Formula	Space group	Case	Functional	Remark	Result
yttrium indium nitride Y6In2N	Fm-3m, #225	-	ML-r2SCAN+rVV10	-	plasma frequency 2.46 eV
CuGe4I16K7	Pm, #6	-	ML-HSEsol	-	predicted Eg 2.45 eV
amorphous Hf0.72Sc0.23Si0.05O0.754N0.754	-	-	ML-r2SCAN with HSE06's shift	a learned potential made the glass; this method failed a lab check	predicted Eg (Tauc) 3.28 eV
amorphous Si0.82Al0.18O1.716N0.129	-	-	ML-r²SCAN	a learned potential made the glass	ε(0) 4.53
Ba2SiAgPd9	R3m	-	ML-r²SCAN	-	plasma frequency 2.83 eV
fcc Pd	-	dilute Nb dopant	ML-r²SCAN	-	solution enthalpy referenced to the pure solute element -2.61 eV
InS3Si	R-3, #148	-	ML-r²SCAN	-	me* 0.30 m₀
Al0.625Ga0.375As0.6875P0.3125/GaP interface (substrate: GaAs(001))	-	-	ML-HSE06 + SOC	this method failed a lab check	valence band offset ΔEv (positive if lower in GaP) -0.17 eV
Hf-Pd-Ga compound Hf2Pd9Ga	P4/mmm, #123	(001) facet	ML-r²SCAN	-	work function 4.48 eV
La4Ni9Pt21Rb2Sc3	P-42m, #111	-	ML-r²SCAN	-	plasma frequency 2.84 eV
tin lead oxide Sn7PbO16	Immm, #71	V_Pb, under the most favorable growth conditions for the defect	ML-r2SCAN with HSE06 band edges	further charges may be stable	formation energy ΔEf with the Fermi level at the center of the bandgap 7.49 eV
amorphous Si0.8Sr0.17Ti0.03O1.114N0.477	-	-	ML-r²SCAN	a learned potential made the glass	energy of formation (E_form) -2.38 eV/atom